ML estimates for real and hypothetical materials (not simulated directly):

Crystal & Symmetry & System & Method & Remark & (0/−1) charge transition level above the VBM [eV] \\
\hline
polar orthorhombic zirconium dioxide & - & Nb substitutional on Zr & ML-HSE06 & further charges may be stable & 4.27 \\
Cr3MoO6 & R3 & Ti substitutional on Mo & ML-HSE06 & further charges may be stable & 2.72 \\
LaBiCu2O2Se2 & P4mm & C substitutional on O & ML-HSE06 & further charges may be stable & 0.40 \\
cubic antiperovskite K3OI & - & vacant I site & ML-HSE06 & further charges may be stable & 2.15 \\